These notes report only estimates from a machine-learned model of what the named methods would give, not calculations or measurements. Some random noise has been added.

For the minimum segregation energy (interface minus semiconductor interior, at the most favourable site) of interstitial Na at the interface of HfGa2 on Ge(001) (remark: an idealized interface), surrogate DFT (r2SCAN) yields -0.9 eV.
For the minimum segregation energy (interface minus semiconductor interior, at the most favourable site) for the Zn interstitial sitting between the LaGe film and the Si(110) surface (remark: an idealized interface), the surrogate DFT (r2SCAN) value is -2.7 eV.
If you need the dopant segregation energy for a single Te atom replacing Ge sitting between the amorphous Zr0.8Sc0.2O1.9 film and the Ge(001) surface (remark: an idealized interface; a learned potential made the glass), surrogate DFT (r2SCAN) gives -1.21 eV.
Surrogate DFT (r2SCAN) best-site segregation energy (interface minus semiconductor interior) for the ZrSi2/Ge(001) interface with Zr at an interstitial site (remark: an idealized interface): -2.1 eV.
System: ScNi2Ga (relaxed from COD 1523490) on Si(001) with interstitial Co at the interface (remark: an idealized interface); functional: surrogate DFT (r2SCAN); segregation energy (energy change on moving the dopant from inside the semiconductor to its most stable interface site): about -1.45 eV.
If surrogate DFT (r2SCAN) is used for substitutional Sn on the Si site at the boundary between SiGe(001) and a film of Sb (arsenic type) (remark: an idealized interface), the resulting bulk-to-interface transfer energy (dopant energy at the best interface site minus that in the semiconductor) is -0.43 eV.
Note on a substitutional Al atom at the Ru/Ge(001) interface (remark: an idealized interface): interfacial dopant segregation energy with surrogate DFT (r2SCAN) is -1.3 eV.
The surrogate DFT (r2SCAN) value of the best-site segregation energy for one C atom in an interstitial position sitting between the amorphous Hf0.7Ga0.3O1.85 film and the SiGe3(001) surface (remark: an idealized interface; a learned potential made the glass) is -0.4 eV.
[surrogate DFT (r2SCAN)] The interface segregation energy (lowest-energy interface site minus semiconductor bulk site) for C substituting for Si placed at the Ti3Rh5-on-SiGe(110) interface (remark: an idealized interface) is -0.4 eV.
For one Zr atom in an interstitial position at the interface of Si(110) with an overlayer of PdGa (remark: an idealized interface), the interfacial segregation energy at the surrogate DFT (r2SCAN) level of theory is about -2.21 eV.
Turning to interstitial Ta placed at the Ag-on-Si(110) interface (remark: an idealized interface), the surrogate DFT (r2SCAN) interface segregation energy (lowest-energy interface site minus semiconductor bulk site) amounts to -2.00 eV.
At the surrogate DFT (r2SCAN) level, the interface segregation energy for Sn on the Ge sublattice at the boundary between Ge(110) and a film of Mo3Si (remark: an idealized interface) is -0.1 eV.
Within surrogate DFT (r2SCAN), the interfacial segregation energy for substitutional Ge at an interface site in the Sn/Si(001) stack (remark: an idealized interface) comes to -0.1 eV.
Applied to a single vanadium interstitial at the interface between Zr5Ge3 and SiGe(110) (remark: an idealized interface), surrogate DFT (r2SCAN) gives the segregation energy per dopant atom as about -1.5 eV.
The surrogate DFT (r2SCAN) segregation energy (dopant energy at the best interface site minus that inside the semiconductor) for interstitial W at the plane of contact between TiB2 and Si(111) (remark: an idealized interface) is about -2.5 eV.
Applied to an interface between Zr2Si and Si(111) containing an interstitial Na atom (remark: an idealized interface), surrogate DFT (r2SCAN) gives the interface segregation energy (referenced to the dopant inside the semiconductor, negative if the best interface site attracts it) as -0.7 eV.
